A machine-learned model estimated all of the following values to approximate the stated functional; they are not calculations or measurements. Some random noise has been added.

The surrogate r2SCAN result for the segregation energy per dopant atom of a single Mn interstitial at the interface of YGe on Si(001) (remark: an idealized interface) is -2.5 eV.
For substitutional Bi placed at the Sr5Si3-on-SiGe(001) interface (remark: an idealized interface), the surrogate r2SCAN segregation energy (negative when the best interface site is more stable than a site inside the semiconductor) is -1.49 eV.
The interface segregation energy (referenced to the dopant inside the semiconductor, negative if the best interface site attracts it) obtained with surrogate r2SCAN for a substitutional S atom at the WSi2 (MoSi2 type)/Ge(110) interface (remark: an idealized interface) is -2.5 eV.
Property: minimum segregation energy (interface minus semiconductor interior, at the most favourable site); system: an interface between MoAl5 (relaxed from COD 1522874) and Ge(111) containing an extra Zr atom between lattice sites (remark: an idealized interface); surrogate r2SCAN value: about -2.5 eV.
Checked the surrogate r2SCAN energy of segregation (dopant at the optimal interface site minus dopant in the semiconductor) for the Rh2Si/Si(111) heterointerface hosting a single Ga atom replacing Si (remark: an idealized interface) and got -1.0 eV.
